Estimates for ideal, clean interfaces

Fd-3m SrPd2(111) on Cmcm LaRh(010) / surrogate r2SCAN+rVV10 / work of interfacial separation: 1.65 J/m²
α-CaF2(110)/tetragonal CdZnTe2(100) [zincblende (110)] / surrogate r2SCAN+rVV10 / work of interfacial separation: 0.27 J/m²
tetragonal cadmium tin arsenide (100)/matlockite-type barium hydride chloride (001) / surrogate r2SCAN+rVV10 / work of interfacial separation: 0.28 J/m²
orthorhombic FeAl3Si2(001)/body-centered cubic lithium(100) / surrogate r2SCAN+rVV10 / work of interfacial separation: 2.06 J/m²
Pnma CaZrO3(001) on Pm-3m BaZrO3(110) / surrogate r2SCAN+rVV10 / work of interfacial separation: 3.05 J/m²
F-43m InP(110) on Pca21 HfO2(110) / surrogate r2SCAN+rVV10 / work of interfacial separation: 0.87 J/m²
rhombohedral KLaTe2(01-12)/trigonal hafnium disulfide (0001) / surrogate r2SCAN+rVV10 / work of interfacial separation: 0.15 J/m²
cubic TbHg(110)/orthorhombic scandium aluminate (001) / surrogate r2SCAN+rVV10 (remark: this method failed a lab check: work of separation) / work of interfacial separation: 1.94 J/m²
cubic CsHgF3(100)/orthorhombic CsCuO(100) / surrogate r2SCAN+rVV10 / work of interfacial separation: 1.06 J/m²
Pm-3n V3Sn(111) on Pbcn Mo2C(101) / surrogate r2SCAN+rVV10 / work of interfacial separation: 5.3 J/m²
hexagonal Ta3AlC2(0001)/hexagonal lanthanum fluoride selenide (10-12) / surrogate r2SCAN+rVV10 (remark: this method failed a lab check: work of separation) / work of interfacial separation: 1.89 J/m²
hexagonal aluminum diboride (10-11)/face-centered cubic gold(110) / surrogate r2SCAN+rVV10 / work of interfacial separation: 2.62 J/m²
tetragonal NbRu(101)/hexagonal niobium diselenide (0001) / surrogate r2SCAN+rVV10 / work of interfacial separation: 2.53 J/m²
B2 HoHg(110)/rhombohedral lanthanum aluminate (10-14) / surrogate r2SCAN+rVV10 (remark: this method failed a lab check: work of separation) / work of interfacial separation: 2.09 J/m²
face-centered cubic platinum(110)/cubic cobalt disilicide (111) / surrogate r2SCAN+rVV10 / work of interfacial separation: 4.43 J/m²
C2/m Nb2Se(001) on P21/c La2Si2O7(001) / surrogate r2SCAN+rVV10 (remark: this method failed a lab check: work of separation) / work of interfacial separation: 0.76 J/m²